Estimates, from a fitted model

RT ML-estimated C33 of CsAlS₂O₈: 15.9 gigapascals
RT ML-estimated elastic constant c12 of Rb₃BeI₅: 7.2 GPa